Machine-learning estimates, not calculations

Calculations on C2/m Ni₃Sn₄(100) on a Cmcm LaRh(010) substrate with surrogate r2SCAN+rVV10 yield a work of separation per unit area of 2.22 J/m2.
With surrogate r2SCAN+rVV10, we obtain for P4/mmm BaNb₇O₉(001) on a R-3m Ba₃As₂O₈(0001) substrate (remark: this method failed a lab check: work of separation) a work of separation per unit area of 0.73 J/m2.